Estimated by a model fitted to DFT

1. rutile tin(IV) oxide, ($\mathrm{Br_{O}}$ + $\mathrm{Mn_{i}}$) complex: estimated HSE06 E$_b$ for $\mathrm{Br_{O}}^{+}$ + $\mathrm{Mn_{i}}^{2+}$ → ($\mathrm{Br_{O}}$–$\mathrm{Mn_{i}}$)$^{3+}$ (positive means attraction) -0.77 eV
2. wurtzite GaN (P63mc), N on Ga's site next to Na on Ga's site: ML-HSE06 E$_b$ for $\mathrm{N_{Ga}}^{0}$ + $\mathrm{Na_{Ga}}^{2-}$ → ($\mathrm{N_{Ga}}$–$\mathrm{Na_{Ga}}$)$^{2-}$ (positive means attraction) 0.89 eV
3. monoclinic gallium sesquioxide, ($\mathrm{Al_{Ga}}$ + $\mathrm{As_{O}}$) complex: ML-estimated HSE06 E$_b$ for $\mathrm{Al_{Ga}}^{0}$ + $\mathrm{As_{O}}^{5+}$ + h⁺ → ($\mathrm{Al_{Ga}}$–$\mathrm{As_{O}}$)$^{6+}$ (positive means attraction) 0.12 eV
4. α-quartz germanium(IV) oxide, ($\mathrm{Mg_{Ge}}$ + $\mathrm{Se_{O}}$) complex: ML-estimated HSE06 E$_b$ for $\mathrm{Mg_{Ge}}^{+}$ + $\mathrm{Se_{O}}^{2+}$ → ($\mathrm{Mg_{Ge}}$–$\mathrm{Se_{O}}$)$^{3+}$ (positive means attraction) 4.65 eV
5. SiC (P63mc), He migration by the interstitial mechanism, 4H, charge +2: estimated r2SCAN migration barrier 2.1 eV
6. monoclinic ZrO2 (P21/c), Ba on Zr's site next to Si on O's site: surrogate HSE06 E$_b$ for $\mathrm{Ba_{Zr}}^{2-}$ + $\mathrm{Si_{O}}^{4+}$ → ($\mathrm{Ba_{Zr}}$–$\mathrm{Si_{O}}$)$^{2+}$ (positive means attraction) 3.05 eV
7. ordered zinc blende Si$_{0.5}$Ge$_{0.5}$, vanadium hopping between interstitial positions, q = +2: estimated r2SCAN migration barrier 1.48 eV
8. bixbyite yttrium sesquioxide, chlorine hopping between interstitial positions, q = +1: ML-estimated HSE06 migration barrier 1.81 eV
9. ZnO (zinc monoxide), ($\mathrm{Fe_{Zn}}$ + $\mathrm{Zr_{Zn}}$) complex: ML-HSE06 E$_b$ for neutral defects (positive means attraction) 0.21 eV
10. ZrSiO4 (I41/amd), Hf on Si's site next to S on O's site: estimated HSE06 E$_b$ for $\mathrm{Hf_{Si}}^{0}$ + $\mathrm{S_{O}}^{4+}$ → ($\mathrm{Hf_{Si}}$–$\mathrm{S_{O}}$)$^{4+}$ (positive means attraction) 1.07 eV
11. InGaZnO4 (P2/m), Al on Ga's site next to K on Ga's site, an ordered alloy: ML-HSE06 E$_b$ for neutral defects (positive means attraction) 0.23 eV
12. anatase titanium(IV) oxide, hydrogen hopping between interstitial positions, q = -1: ML-estimated r2SCAN migration barrier 0.76 eV
13. fluorite calcium difluoride, ($\mathrm{F_{Ca}}$ + $\mathrm{Ga_{Ca}}$) complex: ML-predicted HSE06 (remark: shallow levels aren't counted) charge-state transition level (2-/4-) referenced to the VBM 7.52 eV
14. Si (elemental silicon), ($\mathrm{Pd_{Si}}$ + $\mathrm{Cr_{i}}$) complex: surrogate HSE06 (remark: shallow levels aren't counted) charge-state transition level (+/0) referenced to the VBM 0.36 eV
15. Ge (germanium), ($\mathrm{Au_{Ge}}$ + $\mathrm{Sn_{Ge}}$) complex: ML-estimated HSE06 (remark: shallow levels aren't counted) charge-state transition level (0/-) under the CBM 0.54 eV
16. cubic Sc2O3 (Ia-3), Br on O's site next to Ti on Sc's site: ML-HSE06 (remark: shallow levels aren't counted) charge-state transition level (2+/+) referenced to the VBM 3.59 eV
17. HfO$_2$ (hafnium(IV) oxide) (Pca2$_1$), ($\mathrm{Sc_{Hf}}$ + $\mathrm{F_{i}}$) complex: surrogate HSE06 E$_b$ for $\mathrm{Sc_{Hf}}^{-}$ + $\mathrm{F_{i}}^{-}$ → ($\mathrm{Sc_{Hf}}$–$\mathrm{F_{i}}$)$^{2-}$ (positive means attraction) 0.03 eV
18. AlAs (aluminium arsenide), antimony hopping between interstitial positions, q = -1: ML-HSE06 migration barrier 0.96 eV
19. alpha-aluminum(III) oxide (R$\bar{3}$c), ($\mathrm{Be_{Al}}$ + $\mathrm{Si_{Al}}$) complex: ML-HSE06 (remark: shallow levels aren't counted) charge-state transition level (0/2-) referenced to the VBM 7.36 eV
20. GaSb (gallium(III) antimonide), fluorine hopping between interstitial positions, q = -1: ML-estimated HSE06 migration barrier 0.94 eV
21. alpha-quartz silicon(IV) oxide, ($\mathrm{B_{Si}}$ + $\mathrm{Vac_{Si}}$) complex: estimated HSE06 E$_b$ for $\mathrm{B_{Si}}^{-}$ + $\mathrm{Vac_{Si}}^{3-}$ → ($\mathrm{B_{Si}}$–$\mathrm{Vac_{Si}}$)$^{4-}$ (positive means attraction) -1.23 eV
22. zircon-type hafnium(IV) silicate, ($\mathrm{Se_{O}}$ + $\mathrm{H_{i}}$) complex: surrogate HSE06 E$_b$ for $\mathrm{Se_{O}}^{2+}$ + $\mathrm{H_{i}}^{+}$ → ($\mathrm{Se_{O}}$–$\mathrm{H_{i}}$)$^{3+}$ (positive means attraction) -0.32 eV
23. molybdenite (moly disulfide) (P6$_3$/mmc), ($\mathrm{Be_{Mo}}$ + $\mathrm{Re_{Mo}}$) complex: estimated HSE06 (remark: shallow levels aren't counted) charge-state transition level (-/2-) referenced to the VBM 0.9 eV
24. A-lanthanum sesquioxide, ($\mathrm{Nb_{La}}$ + $\mathrm{Ni_{La}}$) complex: ML-estimated HSE06 (remark: shallow levels aren't counted) charge-state transition level (3-/4-) under the CBM 0.08 eV